Q: What does ML-r2SCAN+rVV10 give for Cd2PbCl6 [No. 14]?
A: The estimated band gap is 3.96 eV.

Task: estimate the ML-r2SCAN+rVV10 result for SrLaAgTe2S [Cmcm].
Answer: estimated band gap 1.27 eV

Task: estimate the ML-r²SCAN result for RuRhO4 [No. 14].
Answer: estimated band gap 0.00 eV

Task: estimate the ML-GGA-PBEsol result for PtCo2Ga2Nb4Be6 [No. 11].
Answer: estimated band gap 0.00 eV

Q: What does ML-r²SCAN give for W3TiP4 [No. 187]?
A: The estimated band gap is 0.00 eV.

Task: estimate the ML-r²SCAN result for GaZnZr4 [No. 124].
Answer: estimated band gap 0.00 eV

Task: estimate the ML-r²SCAN result for ZrSc2As [No. 63].
Answer: estimated band gap 0.00 eV

Q: What does ML-r²SCAN give for ZnAg3Y4 [No. 123]?
A: The estimated band gap is 0.00 eV.

Q: What does ML-r2SCAN+rVV10 give for In3CuGe2Te5O2 [Immm]?
A: The estimated band gap is 0.00 eV.

Task: estimate the ML-r2SCAN+rVV10 result for Co6Cd3La3Te5P10 [No. 1].
Answer: estimated band gap 0.00 eV

Task: estimate the ML-r²SCAN result for SnAg3Sb [No. 11].
Answer: estimated band gap 0.00 eV

Q: What does ML-r²SCAN give for Zn6CoMg12 [No. 148]?
A: The estimated band gap is 0.00 eV.

Task: estimate the ML-r²SCAN result for V5S6 [No. 163].
Answer: estimated band gap 0.00 eV

Q: What does ML-r²SCAN give for NiY4Sb [No. 11]?
A: The estimated band gap is 0.00 eV.

Q: What does ML-r²SCAN give for Zn3Co4Pd [No. 47]?
A: The estimated band gap is 0.00 eV.

Q: What does ML-r2SCAN+U give for Cs2KPuMnO3F7 [P-1]?
A: The estimated band gap is 1.86 eV.

Q: What does ML-r²SCAN give for InAl4Gd5 [No. 123]?
A: The estimated band gap is 0.00 eV.

Q: What does ML-r²SCAN give for Zr3Li3Rb2KF18 [No. 42]?
A: The estimated band gap is 7.10 eV.

Q: What does ML-r²SCAN give for TaCu3O4 [No. 121]?
A: The estimated band gap is 0.06 eV.

Q: What does ML-r²SCAN give for Ga15Mg2Ca2 [No. 166]?
A: The estimated band gap is 0.00 eV.

Q: What does ML-r2SCAN+rVV10 give for NaY2Te4 [R-3m]?
A: The estimated band gap is 0.00 eV.

Task: estimate the ML-r²SCAN result for BiNiRhZr [P1].
Answer: estimated band gap 0.00 eV

Task: estimate the ML-r²SCAN result for VNa3O3Se [No. 161].
Answer: estimated band gap 3.10 eV

Task: estimate the ML-r2SCAN+rVV10 result for Zn2Nb3 [No. 139].
Answer: estimated band gap 0.00 eV

Q: What does ML-r2SCAN+rVV10 give for NaCl2·2H2O [No. 15]?
A: The estimated band gap is 5.26 eV.

Task: estimate the ML-r²SCAN result for Ca3Tm3Pt4Rh11 [Pbam] (remark: 4f levels left out).
Answer: estimated band gap 0.00 eV

Task: estimate the ML-r²SCAN result for La3Y5ZnIn6Cu9 [P4/mmm].
Answer: estimated band gap 0.00 eV

Task: estimate the ML-GGA-PBEsol result for Ti2Be2Ba4NaB6O18Br3 [No. 102].
Answer: estimated band gap 2.85 eV

Task: estimate the ML-r²SCAN result for InPt7B2 [No. 21].
Answer: estimated band gap 0.00 eV

Q: What does ML-r2SCAN+U give for Lu2NiO4 [Fd-3m]?
A: The estimated band gap is 2.77 eV.

Q: What does ML-r²SCAN give for SrBAsO5 (strontium boroarsenate) [No. 144]?
A: The estimated band gap is 4.53 eV.

Q: What does ML-r2SCAN+rVV10 give for La4SrO2N3 [No. 166]?
A: The estimated band gap is 0.00 eV.